Q: What does ML-r²SCAN and r²SCAN+rVV10 give for WK2O4 in Pnma, no. 62?
A: The maximum polar-mode LO frequency ω_LO is 957 1/cm.

Task: estimate the ML-PBEsol+U result for TiYO3 in Pnma, no. 62.
Answer: maximum polar-mode LO frequency ω_LO 673 1/cm

Task: estimate the ML-r²SCAN+rVV10 and r²SCAN result for NiIn6As4Se6 in R3, no. 146.
Answer: maximum polar-mode LO frequency ω_LO 260 1/cm

Task: estimate the ML-r²SCAN and r²SCAN+rVV10 result for TlScTe2S in R-3m, no. 166.
Answer: maximum polar-mode LO frequency ω_LO 320 1/cm